Q: What does ML-r2SCAN+rVV10 give for Sr<sub>2</sub>AgBr<sub>5</sub> (C2/c, no. 15)?
A: The shear modulus is 11.4 GPa.

Q: What does ML-DFT-r2SCAN give for La3Al5O12 (C2/m)?
A: The bulk modulus is 145 GPa.

Task: estimate the ML-r2SCAN+rVV10 with HSE06 band edges result for Ag(001) on LiTaO3(11−20) (lithium niobate structure).
Answer: electron barrier 1.14 eV

Task: estimate the ML-DFT-r2SCAN result for melt-quenched amorphous Ti-Sr-Lu-O (cation ratio Ti:Sr:Lu = 68:22:10) (remark: a learned potential made the glass).
Answer: static dielectric constant 21.9

Q: What does ML-r2SCAN+U give for Fe<sub>2</sub>CoBiO<sub>6</sub> (R3, no. 146)?
A: The predicted band gap is 1.77 eV.

Task: estimate the ML-DFT-r2SCAN result for Y<sub>2</sub>BiO<sub>2</sub> (I4/mmm, no. 139) (remark: without LO-TO splitting).
Answer: highest zone-center phonon 518 cm-1

Task: estimate the ML-DFT-r2SCAN result for RbCaScF<sub>6</sub> (Imma, no. 74).
Answer: electron effective mass 3.9 m_e

Task: estimate the ML-DFT-r2SCAN result for Sc<sub>11</sub>Ta<sub>9</sub>Pd<sub>2</sub>RuRh (P-3m1, no. 164).
Answer: formation energy -0.21 eV/atom

Task: estimate the ML-DFT-HSE06 result for the (100) surface plane of TlNiPaS<sub>3</sub> (Cmcm, no. 63) (from the bulk band edges).
Answer: ionization potential 4.86 eV

Q: What does ML-DFT-r2SCAN give for one gallium and one manganese atom with their lattice sites swapped in Mn<sub>5</sub>Ga<sub>3</sub> (P6<sub>3</sub>/mcm, no. 193) (charge: 0)?
A: The energy to exchange two nearby atoms is 0.95 eV.

Task: estimate the ML-DFT-HSE06 result for the (110) surface plane of ZrO<sub>2</sub> (P4<sub>2</sub>/nmc, no. 137) (from the bulk band edges).
Answer: ionization potential 7.21 eV

Task: estimate the ML-r2SCAN+rVV10 result for Au<sub>3</sub>F<sub>8</sub> (P2<sub>1</sub>/c, no. 14).
Answer: shear modulus 13.1 GPa